Crystal & Symmetry & Case & Theory & Remark & Result \\
\hline
β-Al₁.₂₅In₀.₅Ga₀.₂₅O₃/β-Ga₁.₅In₀.₅O₃ interface, pseudomorphic on β-Al₀.₅In₀.₂₅Ga₁.₂₅O₃(001) & - & - & an ML model of a dielectric-dependent hybrid+SOC & this method failed a lab check & conduction band discontinuity ΔE_c (positive if higher in β-In₀.₅Ga₁.₅O₃) -0.7 eV \\
Y2Rh2IrSnHg2 & Pmmm & (001) surface & ML-r2SCAN+rVV10 & - & surface energy γ 1.4 J/m² \\
Ca2In on AlSb(001) & - & - & ML-r2SCAN with HSE06 band edges & this method failed a lab check & E_c − E_F at the interface 0.5 eV \\
ML PtS₂ supported on Ru(101̄0) & - & - & ML-r2SCAN+rVV10 & - & work of adhesion W_adh for rigid separation 3.4 J/m² \\
Bi₂O₂Se₃Sr₂ & C2/m & Pb_Bi center & ML-hybrid DFT (HSE06) & further charges may be stable & (0/-1) acceptor level above the valence band 0.0 eV \\
GeK₂S₄Zn & I4̄ & - & ML-r2SCAN+rVV10 & - & effective mass (holes) 1.2 m_0 \\
intermetallic In₂AgPd₆Au & P2/c & - & ML-DFT (r2SCAN) & - & shear modulus of elasticity 44 GPa \\
MgSe₀.₃₇₅S₀.₆₂₅/GaSb₀.₁₈₇₅As₀.₈₁₂₅ interface, pseudomorphic on In₀.₃₇₅Ga₀.₆₂₅As(001) & - & - & ML-HSE06+SOC & this method failed a lab check & conduction band discontinuity ΔE_c (positive if higher in GaAs₀.₈₁₂₅Sb₀.₁₈₇₅) -0.7 eV \\
In₀.₇₅Ga₀.₂₅As₀.₄₃₇₅P₀.₅₆₂₅/AlSb₀.₁₂₅As₀.₈₇₅ interface, pseudomorphic on InP(001) & - & - & ML-HSE06+SOC & this method failed a lab check & valence band discontinuity ΔE_v (positive if higher in In₀.₇₅Ga₀.₂₅As₀.₄₃₇₅P₀.₅₆₂₅) 0.0 eV \\
Al₃Sr/amorphous HfO₂ gate stack & - & - & ML-DFT (r2SCAN) & a learned potential made the glass; this method failed a lab check & effective work function (EWF) 3.3 eV \\
Nb₁₁Si₈ (niobium silicide) & Pnma & (1 0 0)-oriented surface & ML-DFT (r2SCAN) & - & electron work function 4.1 eV \\
Cs2Na2B10O17 & C2/c & - & ML-r2SCANh & - & predicted band-gap energy 6.5 eV \\
Cu(111) on a Hf₃Al₃C₅(0001) substrate & - & - & ML-r2SCAN+rVV10 & this method failed a lab check & work of separation W_sep 3.1 J/m² \\
glassy SiO₂-Al₂O₃-La₂O₃ (molar ratio 94.2:3.2:2.6) & - & - & ML-r2SCAN+rVV10 & a learned potential made the glass & mass density ρ_m 2.5 g/cm3 \\
Ca2P2S6 & P21/c & N on S's site & ML-hybrid DFT (HSE06) & further charges may be stable & (0/-1) acceptor level above the valence band 1.1 eV \\
MnSiF₆·6H₂O & P3̄ & - & ML-hybrid DFT (HSE06) & - & predicted band-gap energy 5.6 eV \\
IrO₂(101) on a PtSe₂(0001) substrate & - & - & ML-r2SCAN+rVV10 & this method failed a lab check & work of separation W_sep 0.7 J/m² \\
ML ZrSe₃ supported on ZrSiSe & - & - & ML-r2SCAN+rVV10 with HSE06 band edges & this method failed a lab check & E_c − E_F at the interface 0.4 eV \\
TaN(112̄0) [P6̄m2] on a BeSe(110) substrate & - & - & ML-r2SCAN+rVV10 & this method failed a lab check & work of separation W_sep 1.7 J/m² \\
NaTaO3/LaAlO3 on La0.5Bi0.5AlO3(001) & - & - & an ML model of a dielectric-dependent hybrid+SOC & this method failed a lab check & conduction band discontinuity ΔE_c (positive if higher in LaAlO₃) 1.4 eV \\
PaSe₆Te₄Tl₆V₂ & C2/m & - & ML-r2SCAN+rVV10 & - & plasma frequency 0.8 eV \\
Rh(001) deposited on Ca-terminated CaTiO₃(010) & - & - & ML-r2SCAN+rVV10 with HSE06 band edges & - & E_c − E_F at the interface 1.2 eV \\
MgMnSc₂O₆ (magnesium manganese scandium oxide) & R3̄ & - & ML-r2SCAN+U+rVV10 & - & shear modulus of elasticity 89 GPa \\
glassy MgO-Al₂O₃ (molar ratio 95.8:4.2) & - & - & ML-DFT (r2SCAN) & a learned potential made the glass & E_form -2.7 eV per atom \\
Hf₁₂Tl₃Mo₂N₁₃ (hafnium thallium molybdenum nitride) & Pmma & (0 1 2)-oriented surface & ML-DFT (r2SCAN) & - & surface energy γ 1.6 J/m² \\
glassy Zn₀.₃₉Hf₀.₃₃Si₀.₂₈O₁.₁₇N₀.₂₉ & - & - & ML-r2SCAN+rVV10 & a learned potential made the glass & Young's modulus of elasticity 116 GPa \\
Cd₂OS₃Zn₂ & F4̄3m & - & ML-r2SCANh & - & electronic part of the relative permittivity (ε_el) 5.2 \\
bilayer Ta2NiSe6 & - & - & ML-r2SCAN+rVV10 & this method failed a lab check & ideal work of separation 0.34 J/m² \\
VTe2As7O26 & Imma & - & ML-DFT (r2SCAN) & without LO-TO splitting & highest Γ-point phonon frequency 939 cm⁻¹ \\
glassy Se₃₆Si₂₈Te₂₆Ge₁₀ & - & - & ML-r2SCAN+rVV10 & a learned potential made the glass & Young's modulus of elasticity 17 GPa \\
intermetallic Nb₂Mn₃Pt & R3̄m & (0001)-oriented surface & ML-DFT (r2SCAN) & - & surface energy γ 2.4 J/m² \\
LaMg₂ScO₅ (lanthanum magnesium scandium oxide) & Cmcm & V_O center & ML-hybrid DFT (HSE06) & further charges may be stable & (+1/0) donor level above the valence band 4.2 eV \\